Neural-network predictions for real and hypothetical materials (not first-principles results).

Calculations on the magnesium gallium iridium oxide Mg2GaIrO6 in No. 14 with ML-r2SCAN shifted to the HSE06 gap yield a photon energy at which the direct absorption coefficient reaches 10 μm⁻¹ of 1.4 eV. With ML-r2SCAN shifted to the HSE06 gap, we obtain for NaHfTlBr4F2 in No. 26 a photon energy at which the direct absorption coefficient reaches 10 μm⁻¹ of 4.7 eV. Calculations on the lithium manganese niobium oxide Li3MnNb3O7 in No. 156 with ML-r2SCAN+U shifted to the HSE06 gap yield a photon energy at which the direct absorption coefficient reaches 10 μm⁻¹ of 2.6 eV. Calculations on K3Br2F in No. 36 with ML-r2SCAN shifted to the HSE06 gap yield a photon energy at which the direct absorption coefficient reaches 10 μm⁻¹ of 6.6 eV. With ML-r2SCAN+U shifted to the HSE06 gap, we obtain for kröhnkite-type Na2Mn(SO4)2·2H2O a photon energy at which the direct absorption coefficient reaches 10 μm⁻¹ of 8.3 eV. Calculations on FrNb(AsO4)2 in No. 12 with ML-r2SCAN shifted to the HSE06 gap yield a photon energy at which the direct absorption coefficient reaches 10 μm⁻¹ of 4.8 eV. Calculations on the lanthanum tin oxide La2SnO5 in No. 56 with ML-r2SCAN shifted to the HSE06 gap yield a photon energy at which the direct absorption coefficient reaches 10 μm⁻¹ of 5.4 eV. Calculations on C2H12F6N2Cl6P2U2 in P-1 with ML-r2SCAN+rVV10 shifted to the HSE06 gap yield a photon energy at which the direct absorption coefficient reaches 10 μm⁻¹ of 5.6 eV. Calculations on tychite (Na6Mg2(CO3)4(SO4)) with ML-r2SCAN shifted to the HSE06 gap yield a photon energy at which the direct absorption coefficient reaches 10 μm⁻¹ of 8.5 eV. Calculations on K2NaCd2SbO6 in No. 62 with ML-r2SCAN shifted to the HSE06 gap yield a photon energy at which the direct absorption coefficient reaches 10 μm⁻¹ of 4.6 eV. With ML-r2SCAN+rVV10 shifted to the HSE06 gap, we obtain for the magnesium aluminum telluride MgAl2Te4 in No. 111 a photon energy at which the direct absorption coefficient reaches 10 μm⁻¹ of 3.4 eV. Calculations on the lanthanum cadmium manganese oxide La2CdMnO6 in No. 14 with ML-r2SCAN+U shifted to the HSE06 gap yield a photon energy at which the direct absorption coefficient reaches 10 μm⁻¹ of 3.9 eV.